A fitted model's guesses for known or invented materials:

* Ba2MgAu3Ti4 [P-4m2]: ML-r²SCAN intensity reflection coefficient at 650 nm 53.0 %
* TiLa3P5 [P63/mcm]: ML-r²SCAN intensity reflection coefficient at 650 nm 45.1 %
* Co7ScLa16O4 [P3m1]: ML-r²SCAN intensity reflection coefficient at 650 nm 56.2 %
* In9Pd4Tb11 [Cmmm]: ML-r²SCAN intensity reflection coefficient at 650 nm 53.5 %
* YInAg2Sr [Imm2]: ML-r²SCAN intensity reflection coefficient at 650 nm 60.8 %
* Ag4SSb [P4mm]: ML-r²SCAN intensity reflection coefficient at 650 nm 39.3 %
* CaPd6In4 [P-6m2]: ML-r²SCAN intensity reflection coefficient at 650 nm 60.9 %
* AlCo3 [R-3m]: ML-r²SCAN intensity reflection coefficient at 650 nm 62.2 %
* Sn4PdNiCa2 [Amm2]: ML-r²SCAN intensity reflection coefficient at 650 nm 48.8 %
* Nb3SrCa4Te12 [Im-3m]: ML-r²SCAN intensity reflection coefficient at 650 nm 35.9 %
* AlCr3B4 [Pmmm]: ML-r²SCAN intensity reflection coefficient at 650 nm 50.9 %
* ordered BaIn0.5Ga1.5 [Cm]: ML-r²SCAN intensity reflection coefficient at 650 nm 56.6 %